Approximate values: calculated results with some random noise added.

If approximate r2SCAN (Ansatz, unrelaxed, k points: 4) is used for an amorphous Ti$_{0.62}$Si$_{0.38}$ contact on Si (sample 1) with As in place of the Si atom at site 8 in the film (adjacent to 6 Ti and 2 Si), the resulting electron Schottky barrier shift Δφ$_{Bn}$ is about -0.04 eV.
Going by approximate HSE06 (Ansatz, unrelaxed, k points: 2), the electron Schottky barrier shift Δφ$_{Bn}$ for Ga for Si in plane 1 (site 2, with 3 Co and 4 Si as neighbours) at a contact of amorphous Co0.50Si0.50 on Si, sample 1 should be about 0.06 eV.
If you need the electron Schottky barrier shift Δφ$_{Bn}$ for sample 2 of the contact of amorphous Ti$_{0.50}$Si$_{0.50}$ on silicon with Si replaced by Al at plane 3, site 1 (4 Si neighbours), approximate r2SCAN (Ansatz, on VASP's structure) gives 0.33 eV.
Here the electron Schottky barrier shift Δφ$_{Bn}$ for an amorphous Mo$_{0.33}$Si$_{0.67}$ contact on Si (sample 3) with Al in place of the Si atom at site 1 in the film (adjacent to 2 Mo and 2 Si) is given by approximate HSE06 + SOC as -0.18 eV.
If approximate HSE06 + SOC is used for B_Si in the film at the a-Ti$_{0.50}$(Si,Ge)0.50/Si$_{0.5}$Ge$_{0.5}$ interface (sample 1, site 2, neighbors: 2 Ti, 3 Ge, 2 Si), the resulting electron Schottky barrier shift Δφ$_{Bn}$ is 0.10 eV.
At the approximate r2SCAN (Ansatz, on VASP's structure) level, the electron Schottky barrier shift Δφ$_{Bn}$ for an amorphous Ti$_{0.50}$Si$_{0.50}$ contact on Si (sample 17) with B in place of the Si atom at site 10 in the film (adjacent to 6 Ti and 1 Si) is about 0.1 eV.
Within the approximate HSE06 + SOC approximation, the electron Schottky barrier shift Δφ$_{Bn}$ for wide sample 9 of an amorphous Ti$_{0.50}$(Si,Ge)0.50 contact on Si$_{0.5}$Ge$_{0.5}$ with B in place of Si at site 1 of atomic layer 1 (neighboring atoms: 1 Ti, 1 Ge and 3 Si) takes the value about 0.1 eV.
The approximate r2SCAN (Ansatz, unrelaxed, k points: 4, spin orbit: False) number for the electron Schottky barrier shift Δφ$_{Bn}$ of the Sb_Si defect coordinated to 3 Ti and 3 Si at site 1 in plane 1 of Si/a-Ti$_{0.50}$Si$_{0.50}$ junction sample 11 is about -0.09 eV.
The table lists the approximate HSE06 + SOC electron Schottky barrier shift Δφ$_{Bn}$ for tin replacing silicon at site 1 (surrounded by 1 Ge and 3 Si) in atomic layer 2 of sample 13 of an amorphous Ti$_{0.50}$(Si,Ge)0.50 contact on Si$_{0.5}$Ge$_{0.5}$ as about 0.1 eV.
If approximate r2SCAN (VASP, unrelaxed, k points: 2) is used for sample 1 of the contact of amorphous Ti$_{0.33}$Si$_{0.67}$ on silicon with Si replaced by P at plane 5, site 1 (4 Si neighbours), the resulting electron Schottky barrier shift Δφ$_{Bn}$ is about -1.11 eV.
The entry for a-Ti$_{0.50}$(Si,Ge)0.50/Si$_{0.5}$Ge$_{0.5}$ contact sample #9 with Si-site C (plane 1, site #2, neighbors 1 × Ti, 2 × Ge, 2 × Si) records the approximate r2SCAN (Ansatz, on VASP's structure) electron Schottky barrier shift Δφ$_{Bn}$ as 0.26 eV.
Within the approximate r2SCAN (VASP, relaxed) approximation, the electron Schottky barrier shift Δφ$_{Bn}$ for Al_Ge at the a-Ti$_{0.50}$(Si,Ge)0.50/Si$_{0.5}$Ge$_{0.5}$ contact (plane 1, site 3, 1 Ge + 3 Si neighbours, sample 11) takes the value 0.58 eV.
Turning to sample 16 of the contact of amorphous Ti$_{0.50}$Si$_{0.50}$ on silicon with Si replaced by B at plane 3, site 2 (4 Si neighbours), the approximate HSE06 + SOC electron Schottky barrier shift Δφ$_{Bn}$ amounts to about 0.3 eV.
If you need the electron Schottky barrier shift Δφ$_{Bn}$ for Se for Si in plane 2 (site 1, with 4 Si as neighbours) at a contact of amorphous Co0.50Si0.50 on Si, sample 2, approximate r2SCAN (VASP, relaxed) gives about -0.61 eV.
